Machine-learning estimates, not calculations

estimated r2SCAN+rVV10 gives Co₂MnGa (110) (Fm-3m)/Mg (0001) (P6₃/mmc) a work of separation of 2.47 J/m².
estimated r2SCAN+rVV10 predicts that InP (110) (F-43m)/CdCN₂ (01-12) (R-3m) has a work of separation of 0.47 J/m².
estimated r2SCAN+rVV10 gives SiO₂ (100) (I-42d)/CuCl (100) (F-43m) a work of separation of 1.63 J/m².
estimated r2SCAN+rVV10 gives Ti₂AlC (0001) (P6₃/mmc)/PbS (110) (Fm-3m) (remark: this method failed a lab check: work of separation) a work of separation of 2.85 J/m².
estimated r2SCAN+rVV10 predicts that Ta₂C (0001) (P-3m1)/TiSb₂ (112) (I4/mcm) has a work of separation of 3.67 J/m².
estimated r2SCAN+rVV10 gives P42/nmc Nb4O5(100) on Pm-3m TiRu(100) a work of separation of 4.04 J/m².
estimated r2SCAN+rVV10 predicts that NbTe₄ (111) (P4/mcc)/TaIr₃ (111) (Pm-3m) has a work of separation of 2.45 J/m².
estimated r2SCAN+rVV10 gives Fm-3m DyH2(110) on I4/mcm SrS2(001) (remark: this method failed a lab check: work of separation) a work of separation of 1.68 J/m².
estimated r2SCAN+rVV10 gives LaMg (100) (Pm-3m)/Ti (10-11) (P6₃/mmc) a work of separation of 2.3 J/m².
estimated r2SCAN+rVV10 gives PrH₂ (111) (Fm-3m)/CaF₂ (111) (Fm-3m) (remark: this method failed a lab check: work of separation) a work of separation of 0.99 J/m².
estimated r2SCAN+rVV10 gives TiB (001) (Pnma)/CdAs₂O₆ (10-10) (P-31m) (remark: this method failed a lab check: work of separation) a work of separation of 4.91 J/m².
estimated r2SCAN+rVV10 predicts that AlP (110) (F-43m)/ZnV₂O₆ (001) (C2/m) has a work of separation of 1.01 J/m².
estimated r2SCAN+rVV10 predicts that Nb₃Te (100) (Pm-3n)/TaSb₂ (10-1) (C2/m) has a work of separation of 2.28 J/m².
estimated r2SCAN+rVV10 predicts that NiTe₂ (0001) (P-3m1)/KErS₂ (0001) (R-3m) (remark: this method failed a lab check: work of separation) has a work of separation of 0.33 J/m².
estimated r2SCAN+rVV10 predicts that W₅Si₃ (110) (I4/mcm)/La (100) (Fm-3m) has a work of separation of 3.04 J/m².
estimated r2SCAN+rVV10 gives the orthorhombic perovskite-structured CaSnO₃ (001)/NiAl (110) interface (remark: this method failed a lab check: a work of adhesion's change between two substrates) a work of separation of 2.01 J/m².
estimated r2SCAN+rVV10 predicts that ScPt (110) (Pm-3m)/La₂O₃ (110) (Ia-3) (remark: this method failed a lab check: work of separation) has a work of separation of 1.4 J/m².
estimated r2SCAN+rVV10 predicts that P63/mmc Tc(0001) on R-3m Sb2Te3(0001) (remark: this method failed a lab check: work of separation) has a work of separation of 1.77 J/m².
estimated r2SCAN+rVV10 gives Au (111) (Fm-3m)/Y₂BiO₂ (001) (I4/mmm) a work of separation of 3.05 J/m².
estimated r2SCAN+rVV10 predicts that CaO (100) (Fm-3m)/Rb₂O (100) (Fm-3m) has a work of separation of 0.25 J/m².
estimated r2SCAN+rVV10 predicts that P6/mmm TaB2(10-12) on P3121 IrGe4(10-10) has a work of separation of 3.17 J/m².
estimated r2SCAN+rVV10 predicts that Cmcm Nb2B3(010) on I4/mmm SrO2(001) (remark: this method failed a lab check: work of separation) has a work of separation of 5.14 J/m².
estimated r2SCAN+rVV10 predicts that Na₃As (0001) (P6₃/mmc)/LiAlSi (100) (F-43m) has a work of separation of 1.29 J/m².
estimated r2SCAN+rVV10 predicts that YGe₃ (010) (Cmcm)/MoO₂ (100) (P4₂/mnm) has a work of separation of 2.43 J/m².